hexagonal BN(0001) covered by tetragonal TiAl(001) by ML-r2SCAN+rVV10 with HSE06 band edges (remark: this method failed a lab check) → hole barrier 3.53 eV
tetragonal Ba2CaWO6(101) covered by cubic Pt(111) by ML-r2SCAN+rVV10 with HSE06 band edges (remark: this method failed a lab check) → hole barrier 2.00 eV
Fm-3m HoTe(100) on P4mm PbTiO3(100) by ML-r2SCAN+rVV10 with HSE06 band edges (remark: this method failed a lab check; 4f levels left out) → hole barrier 2.78 eV
rhombohedral TlErS2(0001) covered by cubic Na(100), fit 2 by ML-r2SCAN+rVV10 with HSE06 band edges (remark: this method failed a lab check; 4f levels left out) → hole barrier 1.37 eV
trigonal La2O2Se(0001) covered by cubic PrH2(111) by ML-r2SCAN+rVV10 with HSE06 band edges (remark: this method failed a lab check; 4f levels left out) → hole barrier 2.59 eV
hexagonal Si3N4(0001) covered by tetragonal Ti5Te4(100) by ML-r2SCAN+rVV10 with HSE06 band edges (remark: this method failed a lab check) → hole barrier 1.85 eV
cubic BeS(111)B covered by cubic LaMg(110) by ML-r2SCAN+rVV10 with HSE06 band edges (remark: this method failed a lab check) → hole barrier 2.91 eV
cubic ZnS(100) covered by orthorhombic Mo2C(111), fit 2 by ML-r2SCAN+rVV10 with HSE06 band edges (remark: this method failed a lab check) → hole barrier 1.91 eV
cubic TbN(100) covered by hexagonal Mo2GaC(0001) by ML-r2SCAN+rVV10 with HSE06 band edges (remark: this method failed a lab check; 4f levels left out) → hole barrier 1.01 eV
orthorhombic AgCd2GaS4(100) covered by cubic VIr3(110) by ML-r2SCAN+rVV10 with HSE06 band edges (remark: this method failed a lab check) → hole barrier 1.63 eV
Cmcm ZrSi2(010) on Fm-3m MgS(100) by ML-r2SCAN+rVV10 with HSE06 band edges (remark: this method failed a lab check) → hole barrier 3.12 eV
triclinic Ca2V2O7(101) covered by monoclinic Ni3Sn4(100) by ML-r2SCAN+rVV10 with HSE06 band edges (remark: this method failed a lab check) → hole barrier 3.78 eV
rhombohedral CaPtF6(01-12) covered by rhombohedral B13C2(0001) by ML-r2SCAN+rVV10 with HSE06 band edges (remark: this method failed a lab check) → hole barrier 3.32 eV
4H SiC(0001)A covered by orthorhombic Ni2Ge(001) by ML-r2SCAN+rVV10 with HSE06 band edges (remark: this method failed a lab check) → hole barrier 1.37 eV
Pm-3m MgAg(110) on Fm-3m BaS(100) by ML-r2SCAN+rVV10 with HSE06 band edges (remark: this method failed a lab check) → hole barrier 2.52 eV
Cmcm Pd3Te2(010) on P63/mmc Al5C3N(0001) by ML-r2SCAN+rVV10 with HSE06 band edges (remark: this method failed a lab check) → hole barrier 1.06 eV